| Crystal | Functional | Remark | Work of separation [J/m²] |
|---|---|---|---|
| film of nickel(001) on TaN-terminated ditantalum nitride (101̄1) (ε-Fe2N type) | ML-r²SCAN+rVV10 | this method failed a lab check | 3.62 |
| Mo(110) on Mo-ended SrMoO3(001) (cubic perovskite structure) | ML-r²SCAN+rVV10 | this method failed a lab check | 3.16 |
| film of nickel monoaluminide (110) on zirconium monosilicide (210) (FeB type) | ML-r²SCAN+rVV10 | this method failed a lab check | 2.75 |
| Ca(001) on LaOCl(001) (matlockite structure) | ML-r²SCAN+rVV10 | this method failed a lab check | 0.37 |
| Pd(001) on GaN(10−10) (wurtzite structure) | ML-r²SCAN+rVV10 | this method failed a lab check | 2.45 |
| Os(0001) on SiC(11−20) (4H structure) | ML-r²SCAN+rVV10 | this method failed a lab check | 3.54 |
| film of antimony(0001) on lanthanum gallate (120) (orthorhombic perovskite type) | ML-r²SCAN+rVV10 | this method failed a lab check | 0.39 |
| film of copper(111) on dimolybdenum nitride (100) (anti-anatase type) | ML-r²SCAN+rVV10 | this method failed a lab check | 3.05 |
| film of lead(111) on Ta-terminated tantalum nitride (0001) (tungsten carbide structure) | ML-r²SCAN+rVV10 | this method failed a lab check | 2.88 |
| Cu(111) on MgGa2O4(001) (spinel structure) | ML-r²SCAN+rVV10 | this method failed a lab check | 0.85 |
| Tl(0001) on SrF2(111) (fluorite structure) | ML-r²SCAN+rVV10 | this method failed a lab check | 0.31 |
| film of silver(001) on molybdenum disilicide (001) (molybdenum disilicide type) | ML-r²SCAN+rVV10 | this method failed a lab check | 2.25 |
| film of indium(101) on yttrium oxide (110) (bixbyite type) | ML-r²SCAN+rVV10 | this method failed a lab check | 0.88 |
| film of iridium(001) on lanthanum oxyorthosilicate (100) (X1 oxyorthosilicate type) | ML-r²SCAN+rVV10 | this method failed a lab check | 1.46 |
| film of lead(001) on BaO-terminated barium stannate (001) (cubic perovskite type) | ML-r²SCAN+rVV10 | this method failed a lab check | 0.45 |
| film of platinum(001) on tin monoxide (001) (litharge type) | ML-r²SCAN+rVV10 | this method failed a lab check | 2.57 |
| film of magnesium(0001) on silicon carbide (112̄0) (4H structure) | ML-r²SCAN+rVV10 | this method failed a lab check | 2.10 |
| film of iridium(111) on O-terminated PtCoO₂(0001) (delafossite type) | ML-r²SCAN+rVV10 | this method failed a lab check | 3.04 |
| film of osmium(0001) on zirconium silicate (101) (zircon type) | ML-r²SCAN+rVV10 | this method failed a lab check | 1.21 |
| film of tungsten(110) on B-terminated magnesium diboride (101̄4) (aluminium diboride type) | ML-r²SCAN+rVV10 | this method failed a lab check | 3.80 |
| film of titanium nitride (001) on sodium oxide (110) (antifluorite type) | ML-r²SCAN+rVV10 | this method failed a lab check | 1.18 |
| film of osmium(0001) on yttrium fluoride (001) (β-YF3 type) | ML-r²SCAN+rVV10 | this method failed a lab check | 0.75 |
| film of hafnium(0001) on Sr-terminated strontium hafnate (101) (orthorhombic perovskite type) | ML-r²SCAN+rVV10 | this method failed a lab check | 1.47 |
| film of antimony(0001) on dinickel boride (101) (CuAl2 type) | ML-r²SCAN+rVV10 | this method failed a lab check | 2.01 |